According to ML-r²SCAN+U+rVV10, Rb4Mn2SnGeCl12 [P21] has a conduction-band effective mass of 1.21 m_e.
According to ML-r²SCAN+rVV10, a film of ZrB12 (110) on bcc W (110) (remark: this method failed a lab check) has an interface separation energy of 5.46 J m-2.
According to ML-r²SCAN+U, a GaNi7Bi2O17(01-15) slab [R3] (from the bulk band edges) has a valence band maximum below the vacuum level of 6.34 eV.
At the ML-r2SCAN level, a Mo2Ni2C3(31-1) slab [C2/m] shows a workfunction of 4.61 eV.